Calculated results with some random noise added

CdTe, diffusion of interstitial fluorine, q = -1 by approximate r²SCAN → migration barrier for 3D diffusion 1.35 eV
ZnTe (F-43m), Au migration by the interstitial mechanism, zinc-blende, charge +1 by approximate r²SCAN (remark: The lowest form's or the saddle's largest moves, in the smaller cell and then in HSE06, add up to over 0.8 Å, so HSE06's value is less sure) → migration barrier for 3D diffusion 0.54 eV
WC-type TaN (P-6m2), V_N-mediated S_N diffusion by approximate r²SCAN → migration energy for two-dimensional diffusion in the (0 0 1) plane 4.49 eV
rhombohedral YOF (R-3m), diffusion of interstitial hydrogen, q = -1 by approximate HSE → migration barrier for 3D diffusion 1.11 eV
AlAs (F-43m), vanadium migration by the interstitial mechanism, zinc-blende, charge +2, unpaired electrons: 3 by approximate r²SCAN → migration barrier for 3D diffusion 1.53 eV
bcc Ta (Im-3m), diffusion of interstitial nitrogen by approximate r²SCAN → migration barrier for 3D diffusion 1.37 eV
β-Ga2O3 (C2/m), diffusion of interstitial carbon, q = +4 by approximate r²SCAN → migration barrier along [0 1 0] 1.56 eV
Y3Al5O12 (Ia-3d), Ta migration by the interstitial mechanism, garnet, charge +2, unpaired electrons: 1 by approximate r²SCAN (remark: By the program's test, r2SCAN's top is a crossing of two electronic states, and not a smooth saddle) → migration barrier for 3D diffusion 1.63 eV
zinc-blende BAs (F-43m), diffusion of interstitial potassium, q = +1 by approximate r²SCAN → migration barrier for 3D diffusion 1.12 eV
polar orthorhombic HfO2 (Pca21), V_O-mediated F_O diffusion, q = +3 by approximate r²SCAN (remark: The guest and the vacancy have formal charges of one sign, so they may repel, and be kept together only by the definition) → migration barrier along [0 0 1] 0.74 eV
rutile SnO2 (P42/mnm), diffusion of interstitial silver, q = +2, unpaired electrons: 1 by approximate r²SCAN → migration barrier along [0 0 1] 0.26 eV
hexagonal La2O3 (P-3m1), diffusion of interstitial tantalum, q = +5 by approximate r²SCAN → migration energy for two-dimensional diffusion in the (0 0 1) plane 1.34 eV
diamond-cubic C (Fd-3m), V_C-mediated As_C diffusion, q = -1 by approximate HSE (remark: r2SCAN's barrier changed by -0.77 eV from the smaller supercell to the larger, so it may not be converged in the cell's size) → migration barrier for 3D diffusion 8.73 eV
GaAs, diffusion of interstitial oxygen, q = 0 by approximate r²SCAN → migration barrier for 3D diffusion 1.59 eV
GaSb, diffusion of interstitial cobalt, q = +1, unpaired electrons: 2 by approximate r²SCAN (remark: The search reached its limit of time before it had tried every likely hop, so a lower path is likelier than usual) → migration barrier for 3D diffusion 0.35 eV
ZnSe, V_Se-mediated S_Se diffusion, q = 0 by approximate HSE → migration barrier for 3D diffusion 2.37 eV